Estimates for ideal, clean interfaces

With ML-predicted r²SCAN+rVV10, we obtain for LaRh2(100) [Fd-3m] grown on Ti2AlN(0001) [P63/mmc] a work of separation W_sep of 4.05 J m⁻².
With ML-predicted r²SCAN+rVV10, we obtain for Ir3Si(001) [I4/mcm] grown on YZn(100) [Pm-3m] a work of separation W_sep of 4.84 J m⁻².
Calculations on Pnma Co2Si(001) on P63/mmc K3Bi(10-11) with ML-predicted r²SCAN+rVV10 (remark: this method failed a lab check: work of separation) yield a work of separation W_sep of 1.3 J m⁻².
Calculations on Ag(111) [Fm-3m] grown on Ti3O(0001) [P-31c] with ML-predicted r²SCAN+rVV10 yield a work of separation W_sep of 3.55 J m⁻².
Calculations on Nb3B2(100) [P4/mbm] grown on KLaTe2(01-12) [R-3m] with ML-predicted r²SCAN+rVV10 (remark: this method failed a lab check: work of separation) yield a work of separation W_sep of 1.22 J m⁻².
Calculations on Nb4O5(100) [P42/nmc] grown on Rh(110) [Fm-3m] with ML-predicted r²SCAN+rVV10 yield a work of separation W_sep of 4.41 J m⁻².
With ML-predicted r²SCAN+rVV10, we obtain for YB2(10-11) [P6/mmm] grown on NbTe4(110) [P4/mcc] a work of separation W_sep of 1.73 J m⁻².
With ML-predicted r²SCAN+rVV10, we obtain for Pnma LaGaO3(100) on Pnma LaRhO3(001) a work of separation W_sep of 3.12 J m⁻².
With ML-predicted r²SCAN+rVV10, we obtain for P6/mmm SrPd5(0001) on I4/mmm Li2CN2(101) (remark: this method failed a lab check: work of separation) a work of separation W_sep of 0.88 J m⁻².
Calculations on DyH2(110) [Fm-3m] grown on Sc2S3(001) [Fddd] with ML-predicted r²SCAN+rVV10 (remark: this method failed a lab check: work of separation) yield a work of separation W_sep of 1.39 J m⁻².
With ML-predicted r²SCAN+rVV10, we obtain for Fm-3m Cu(100) on Fd-3m Lu2Sn2O7(110) (remark: this method failed a lab check: work of separation) a work of separation W_sep of 1.15 J m⁻².
With ML-predicted r²SCAN+rVV10, we obtain for Ni3Si(110) [Pm-3m] grown on HgPo(110) [Fm-3m] a work of separation W_sep of 2.74 J m⁻².
Calculations on LuNiSb(110) [F-43m] grown on MgRh2O4(100) [Fd-3m] with ML-predicted r²SCAN+rVV10 yield a work of separation W_sep of 3.58 J m⁻².
Calculations on AlP(111)A [F-43m] grown on C(111) [Fd-3m] with ML-predicted r²SCAN+rVV10 yield a work of separation W_sep of 3.16 J m⁻².
With ML-predicted r²SCAN+rVV10, we obtain for SrMg2As2(0001) [P-3m1] grown on SbI3(0001) [R-3] a work of separation W_sep of 0.46 J m⁻².
With ML-predicted r²SCAN+rVV10, we obtain for Cmc21 Bi2GeO5(100) on P4/nmm SmSF(001) a work of separation W_sep of 1.04 J m⁻².
With ML-predicted r²SCAN+rVV10, we obtain for Fe4N(100) [Pm-3m] grown on MoB2(10-14) [R-3m] a work of separation W_sep of 4.77 J m⁻².
Calculations on I4/mcm TiSb2(101) on Pnma PtSi(011) with ML-predicted r²SCAN+rVV10 yield a work of separation W_sep of 1.72 J m⁻².
Calculations on SrGa4O7(001) [C2/c] grown on ScAuSn(110) [F-43m] with ML-predicted r²SCAN+rVV10 yield a work of separation W_sep of 1.98 J m⁻².
Calculations on Ni3C(10-14) [R-3c] grown on K2PdCl4(001) [P4/mmm] with ML-predicted r²SCAN+rVV10 (remark: this method failed a lab check: work of separation) yield a work of separation W_sep of 1.27 J m⁻².
Calculations on K2HgO2(001) [I4/mmm] grown on Ba3TiS5(001) [I4/mcm] with ML-predicted r²SCAN+rVV10 yield a work of separation W_sep of 0.41 J m⁻².
Calculations on TiB2(0001) [P6/mmm] grown on Ba3V2O8(0001) [R-3m] with ML-predicted r²SCAN+rVV10 (remark: this method failed a lab check: work of separation) yield a work of separation W_sep of 0.74 J m⁻².
Calculations on Fm-3m ErAs(100) on Pm-3m TiRu(100) with ML-predicted r²SCAN+rVV10 yield a work of separation W_sep of 2.83 J m⁻².
Calculations on CsF(100) [Fm-3m] grown on Sb2Te2Se(0001) [R-3m] with ML-predicted r²SCAN+rVV10 yield a work of separation W_sep of 0.18 J m⁻².